Values estimated by a neural network for known or invented materials (not first-principles results)

With ML-r2SCAN+rVV10, we obtain for BaF2(110) (fluorite structure) covered by Zn(0001) (remark: this method failed a lab check) an interfacial cleavage energy of 0.40 J/m2.
With ML-r2SCAN+rVV10, we obtain for AlF3(01−12) (rhombohedral trifluoride structure) covered by Ru(0001) (remark: this method failed a lab check) an interfacial cleavage energy of 0.53 J/m2.
Calculations on ReO3(110) (rhenium trioxide structure) covered by Ga(010) with ML-r2SCAN+rVV10 (remark: this method failed a lab check) yield an interfacial cleavage energy of 1.06 J/m2.
With ML-r2SCAN+rVV10, we obtain for Sr-terminated SrHfO3(010) (orthorhombic perovskite structure) covered by Ta(110) (remark: this method failed a lab check) an interfacial cleavage energy of 1.35 J/m2.
Calculations on Ta2O5(100) (B-type pentoxide structure) covered by Au(001) with ML-r2SCAN+rVV10 (remark: this method failed a lab check) yield an interfacial cleavage energy of 0.65 J/m2.
With ML-r2SCAN+rVV10, we obtain for S-terminated Ti2SC(0001) (211 MAX structure) covered by Li(110) (remark: this method failed a lab check) an interfacial cleavage energy of 2.43 J/m2.
Calculations on Pt2Si(112) (ThH2 structure) covered by Li(110) with ML-r2SCAN+rVV10 (remark: this method failed a lab check) yield an interfacial cleavage energy of 2.78 J/m2.
With ML-r2SCAN+rVV10, we obtain for W-terminated W2B(001) (CuAl2 structure) covered by Os(0001) (remark: this method failed a lab check) an interfacial cleavage energy of 6.37 J/m2.
With ML-r2SCAN+rVV10, we obtain for ZrC(110) (rock salt structure) covered by Re(0001) (remark: this method failed a lab check) an interfacial cleavage energy of 4.88 J/m2.
Calculations on Ru(0001) on Si2N2O(110) (sinoite structure) with ML-r2SCAN+rVV10 (remark: this method failed a lab check) yield an interfacial cleavage energy of 2.18 J/m2.
With ML-r2SCAN+rVV10, we obtain for C(111) (diamond structure) covered by TiAl(101) (remark: this method failed a lab check) an interfacial cleavage energy of 2.14 J/m2.
Calculations on K(110) on MgWO4(010) (wolframite structure) with ML-r2SCAN+rVV10 (remark: this method failed a lab check) yield an interfacial cleavage energy of 0.52 J/m2.
With ML-r2SCAN+rVV10, we obtain for YF3(001) (β-YF3 structure) covered by Pb(001) (remark: this method failed a lab check) an interfacial cleavage energy of 0.36 J/m2.
Calculations on Hf-terminated SrHfO3(101) (orthorhombic perovskite structure) covered by Os(0001) with ML-r2SCAN+rVV10 (remark: this method failed a lab check) yield an interfacial cleavage energy of 1.62 J/m2.
With ML-r2SCAN+rVV10, we obtain for Ni2Si(210) (Co2Si structure) covered by In(101) (remark: this method failed a lab check) an interfacial cleavage energy of 2.05 J/m2.
Calculations on B-terminated ZrB2(0001) (aluminium diboride structure) covered by Rh(111) with ML-r2SCAN+rVV10 (remark: this method failed a lab check) yield an interfacial cleavage energy of 5.37 J/m2.